Estimated by a model fitted to DFT

Within estimated r2SCAN+rVV10, a Ni₃Se₂(101̄1) (R32)/MoP(101̄1) (P6̄m2) stack is found to have a work of separation of 2.4 J/m².
Pm-3m MgAg(110) on I-43d Cu15Si4(100) was studied in estimated r2SCAN+rVV10, where its work of separation equals 2.4 J/m².
a Co₂B(110) (I4/mcm)/TiSb₂(101) (I4/mcm) stack was studied in estimated r2SCAN+rVV10, where its work of separation equals 3.5 J/m².
Within estimated r2SCAN+rVV10, a MgB₂(101̄1) (P6/mmm)/NdPt₂(110) (Fd3̄m) stack is found to have a work of separation of 2.9 J/m².
a HfB₂(0001) (P6/mmm)/Ti₃SiC₂(0001) (P6₃/mmc) stack was studied in estimated r2SCAN+rVV10, where its work of separation equals 8.4 J/m².
a MgCu₂(111) (Fd3̄m)/InP(110) (F4̄3m) stack was studied in estimated r2SCAN+rVV10 (remark: this method failed a lab check: work of separation), where its work of separation equals 1.8 J/m².
Within estimated r2SCAN+rVV10, a FeSe₂(010) (Pnnm)/GeO₂(011̄1) (P3₁21) stack is found to have a work of separation of 1.2 J/m².
Ru(0001) deposited on Zr-terminated SrZrO₃(101) was studied in estimated r2SCAN+rVV10 (remark: this method failed a lab check: a work of adhesion's change between two substrates), where its work of separation equals 1.6 J/m².